Estimates from a network trained on simulations for real and hypothetical materials (not calculations)

| compound | space group | method | refractive index |
|---|---|---|---|
| AcScMoO<sub>6</sub> | P312, trigonal | ML-r2SCAN meta-GGA | 2.1 |
| gallium trifluoride | Pnma, orthorhombic | ML-r2SCAN meta-GGA | 1.49 |
| CdZn<sub>2</sub>O<sub>3</sub> | Imm2, orthorhombic | ML-HSE06 hybrid DFT | 2.1 |
| PdZnNi<sub>2</sub>F<sub>8</sub> | C2/m, monoclinic | ML-HSE06 hybrid DFT | 1.60 |
| K<sub>3</sub>BiSe<sub>3</sub> | I2<sub>1</sub>3, cubic | ML-r2SCAN and r2SCAN+rVV10 | 2.1 |
| CaZn<sub>4</sub>O<sub>5</sub> | Imma, orthorhombic | ML-r2SCAN, of the electrons alone, at long wavelengths | 2.1 |
| LiBiCuSbS<sub>4</sub> | Pmn2<sub>1</sub>, orthorhombic | ML-r2SCAN and r2SCAN+rVV10 | 3.1 |
| Cu<sub>2</sub>BeNiTe<sub>4</sub> | I-4, tetragonal | ML-r2SCAN and r2SCAN+rVV10 | 4.1 |
| BaLi<sub>10</sub>Ni<sub>2</sub>B<sub>2</sub>As<sub>2</sub>O<sub>16</sub> | C2, monoclinic | ML-r2SCAN and HSE06 | 1.8 |
| RhAsO<sub>4</sub> | I-4, tetragonal | ML-HSE06 hybrid DFT | 1.9 |
| C<sub>6</sub>H<sub>12</sub>Li<sub>2</sub>O<sub>12</sub>Se<sub>2</sub> | Cc, monoclinic | ML-r2SCAN and r2SCAN+rVV10 | 1.65 |
| Cu2SiB2Se2O3 | P42/m | ML-r2SCAN meta-GGA | 2.3 |
| Cs<sub>3</sub>Li<sub>3</sub>PuScF<sub>12</sub> | R3, rhombohedral | ML-HSE06 hybrid DFT | 1.49 |
| ScMnAuO<sub>5</sub> | P-1, triclinic | ML-r2SCAN+U and HSE06 | 2.5 |
| SnMgGe<sub>3</sub>O<sub>9</sub> | P-6c2, hexagonal | ML-r2SCAN meta-GGA | 1.8 |
| C<sub>11</sub>H<sub>15</sub>N<sub>3</sub>O<sub>6</sub>S | P2<sub>1</sub>, monoclinic | ML-r2SCAN and r2SCAN+rVV10 | 1.64 |